Surrogate-model predictions

compound; symmetry; system; theory; remark; result
beta-silicon nitride; P63/m, hexagonal; iodine–zinc complex (IN–ZnSi); ML-HSE06 hybrid DFT; shallow levels aren't counted; trap level E_t − E_v (0/+) 0.71 eV
hexagonal lanthanum(III) oxide; P-3m1, trigonal; arsenic–zinc complex (AsLa–ZnLa); ML-predicted HSE06 hybrid DFT; shallow levels aren't counted; trap level E_t − E_v (+/2+) 0.76 eV
wurtzite aluminum nitride; P63mc, hexagonal; niobium–vacancy complex (NbAl–VN); ML-predicted HSE06 hybrid DFT; shallow levels aren't counted; trap level E_t − E_v (3+/4+) 0.16 eV
HZO; Pc, monoclinic; scandium–tungsten complex (ScHf–WHf), an ordered alloy; ML-predicted HSE06 hybrid DFT; shallow levels aren't counted; trap depth E_c − E_t (4−/2−) 0.47 eV
3C-silicon carbide; -; arsenic–bismuth complex (AsC–BiC); surrogate HSE06 hybrid DFT; shallow levels aren't counted; trap depth E_c − E_t (+/2+) 0.49 eV
alpha-Al2O3; R-3c; Be on Al's site next to La on Al's site; estimated HSE06 hybrid DFT; shallow levels aren't counted; trap level E_t − E_v (−/0) 1.74 eV
monoclinic zirconium oxide; -; molybdenum–vacancy complex (MoZr–VO); ML-predicted HSE06 hybrid DFT; shallow levels aren't counted; trap depth E_c − E_t (0/+) 1.44 eV
monoclinic hafnium dioxide; P21/c, monoclinic; lutetium–sodium complex (Lu(Hf)–Na(i)); ML-predicted HSE06 hybrid DFT; -; E_b ((Lu(Hf)–Na(i))^+ from Lu(Hf)^0 + Na(i)^+, positive if bound) 0.13 eV
zinc-blende GaAs; F-43m; Cl on As's site next to Mg on Ga's site; surrogate HSE06 hybrid DFT; -; E_b ((Cl(As)–Mg(Ga))^+ from Cl(As)^2+ + Mg(Ga)^-, positive if bound) 1.21 eV
diamond (carbon); -; indium–oxygen complex (InC–OC); surrogate HSE06 hybrid DFT; -; E_b (Fermi level at the conduction band minimum, positive if bound) 3.43 eV
monoclinic gallia; -; germanium–iron complex (Ge(Ga)–Fe(i)); surrogate HSE06 hybrid DFT; -; E_b ((Ge(Ga)–Fe(i))^3+ from Ge(Ga)^+ + Fe(i)^2+, positive if bound) -0.81 eV
wurtzite gallium(III) nitride; P63mc, hexagonal; iodine–phosphorus complex (IN–PN); ML-HSE06 hybrid DFT; -; E_b ((I(N)–P(N))^0 from I(N)^0 + P(N)^0, positive if bound) 0.14 eV
c-indium sesquioxide; -; phosphorus–tin complex (PO–SnIn); ML-HSE06 hybrid DFT; shallow levels aren't counted; trap depth E_c − E_t (2+/4+) 1.28 eV